Estimates from a network trained on simulations for known or invented materials (not first-principles results)

Formula & Space group & Functional & Vibrational free energy (50 K) [meV/atom] \\
\hline
yavapaiite-type BaTiP2O8 & - & ML-r²SCAN+U & 88 \\
Mn10Ti3Zr2Te20 & P-3m1 & ML-r²SCAN+rVV10 & 21 \\
LaMn & Cmcm & ML-r2SCAN meta-GGA & 17 \\
AgScHfSe4 & Imma & ML-r²SCAN+rVV10 & 25 \\
NdLa3S6 & P21/m & ML-r2SCAN meta-GGA & 31 \\
Mo3Ru4Al & I4/mmm & ML-r2SCAN meta-GGA & 35 \\
NiPtCa & P213 & ML-r2SCAN meta-GGA & 27 \\
SnMnSb3 & Pnma & ML-r²SCAN+rVV10 & 19 \\
Ga3Yb4SiTe5P & P1 & ML-r2SCAN meta-GGA & 22 \\
IrAs3O9 & P-1 & ML-r2SCAN meta-GGA & 79 \\
PtRhCa & Imma & ML-r2SCAN meta-GGA & 26 \\
AgB4O6Cl & C2 & ML-r²SCAN+rVV10 & 114 \\
CaAg2SiTe3Se & Cm & ML-r²SCAN+rVV10 & 22 \\
MoNbZrS5 & C2/c & ML-r²SCAN+rVV10 & 44 \\
Mg5TeSe4 & I-4m2 & ML-r²SCAN+rVV10 & 34 \\
Ni4Hf3Sr40Ge26 & P3 & ML-r2SCAN meta-GGA & 20 \\
TlRb11I2Br12 & P1 & ML-r²SCAN+rVV10 & 11 \\
TiHf2O5 & Cmcm & ML-r²SCAN+U & 64 \\
Zr2TiCo4Sb4 & I-42m & ML-r2SCAN meta-GGA & 34 \\
Ag7Tl3USc7Ba7Se25 & P1 & ML-r2SCAN meta-GGA & 20 \\
W3CoFe14Zn3O34 & P2 & ML-r²SCAN+U & 68 \\
Sr2LaCu2FeO7 & Ima2 & ML-r2SCAN meta-GGA & 52 \\
GaInMg2O5 & P21 & ML-r2SCAN meta-GGA & 70 \\
Sn3GeS4 & Pm & ML-r²SCAN+rVV10 & 28 \\